Estimates, from a fitted model

# ML-estimated forbidden gap [electron volts]; ML-estimated volume per atom V₀ [Å³]; ML-estimated high-frequency dielectric constant; ML-estimated Debye characteristic temperature [kelvin]; ML-estimated bulk modulus [GPa]
Ge0.25C0.75O2: 6.78 13.99 2.34 283 15.6
Tb(AgTe)3: 0.60 26.9 10.8 159 44.3
In0.17Ga0.83N: 2.72 12.07 5.3 564 179
H0.3Ga0.7: 1.63 16.01 11.7 302 45.8
RbFeHgSe3: 1.21 28.9 6.4 147 22.1
BaErCuSe3: 1.99 25.3 6.4 222 51
Eu3Bi4S8.8O0.2: 1.07 25.9 10.2 207 49.5
AgHg2Ga0.5Rh0.5Se4: 0.74 25.1 10.4 161 52
TlAg2AuS4: 1.06 22.5 8.8 154 41.5
Rb2Si(TlS3)2: 2.34 28.4 4.70 154 18.1
MgPr2Zr3O10: 4.83 13.05 4.26 511 160
Cs8Al6Ni3Pb2O18: 3.37 18.27 3.19 281 57
YBiAsClO4: 2.51 15.63 5.01 327 77
Rb2NbTlTe4: 1.40 38.8 6.6 109 14.0
InAlS2Se: 2.72 24.4 5.3 239 33.8
NaDyP2O7: 6.97 13.01 2.67 427 67